Approximate values: calculated results with some random noise added.

Approximate r2SCAN+rVV10 with HSE06 band edges electron barrier for the ZrSi2-type HfGe2 (010)/cubic GaSb (100) contact (remark: this method failed a lab check: a barrier's change between two metals on one substrate): about 0.58 eV.
For Al on Y's site next to Zr on Y's site in cubic Y2O3 (Ia-3), the approximate HSE06 transition level below conduction band (0/-1) is about -0.27 eV.
Next is diffusion of Ag-site Al via Ag vacancies in fcc silver (Fm-3m, cubic), where approximate r2SCAN puts the activation energy of diffusion at 1.44 eV.
The approximate r2SCAN data give the binding energy (positive if they attract) (C_O(+2) + Ge_Al(+1) → C_O–Ge_Al(+3)) for a complex of C at the O position and Ge at the Al position in sapphire (alumina) (remark: C_O–Ge_Al(+3) has rearranged away from the named sites) as about 0.6 eV.
Property: conduction band offset (Si0.5Ge0.5 less Si); system: the interface of Si0.5Ge0.5 on Si(001) (remark: the alloy is an ordered stand-in); approximate r2SCAN value: about 0.15 eV.
Using approximate HSE06, we find that the binding energy (positive if they attract) (between neutral defects) for Y on Hf's site next to a vacancy of O in HfSiO4 (I41/amd) is about 3.46 eV.
The entry for a complex of C at the O position and Ta at the Hf position in ferroelectric orthorhombic hafnium oxide (remark: the host may rearrange around C_O–Ta_Hf(+5)) records the approximate HSE06 metastable transition level above valence band (+6/+5) as 0.76 eV.
The approximate r2SCAN+rVV10 with HSE06 band edges value of the hole barrier for the hexagonal ScB2 (0001)/ilmenite-type CaSnO3 (0001) contact (remark: this method failed a lab check: a barrier's change between two metals on one substrate) is 5.6 eV.
Property: electron barrier from the lower sheet into the upper; system: a GaSe/Bi2Te2S heterobilayer; approximate r2SCAN+rVV10 with HSE06 band edges value: about 1.45 eV.
With the approximate r2SCAN (Ansatz, unrelaxed) functional, the shift of the electron barrier for S for Si in plane 1 (site 1, with 2 Ge and 2 Si as neighbours) at a contact of amorphous Ti0.50(Si,Ge)0.50 on Si0.5Ge0.5, sample 12 works out to about -0.8 eV.
Note on O on N's site next to a vacancy of Si in beta-Si3N4 (P63/m) (remark: the host may rearrange around O_N–v_Si(+1); the host may rearrange around O_N–v_Si(0); O_N–v_Si can rearrange into a lower defect): transition level below conduction band (+1/0) with approximate HSE06 is 5.42 eV.
